Surrogate-model predictions

Q: What does ML-predicted DFT-HSE06 give for the Zn–vacancy pair moving on the Al sublattice in rhombohedral aluminum oxide [No. 167] (corundum, charge state -3)?
A: The migration barrier is 2.4 eV.

Q: What does surrogate DFT-HSE06 give for the Br–vacancy pair moving on the O sublattice in tetragonal zirconium silicate [No. 141] (zircon-type, charge state +3)?
A: The migration barrier is 2.74 eV.

Q: What does surrogate DFT-HSE06 give for As migration by the interstitial mechanism in C [Fd-3m] (diamond-cubic, charge +1)?
A: The migration barrier is 4.18 eV.

Task: estimate the ML-predicted DFT-HSE06 result for the Y–vacancy pair moving on the Be sublattice in hexagonal beryllium oxide [No. 186] (wurtzite, charge state -1).
Answer: migration barrier 2.53 eV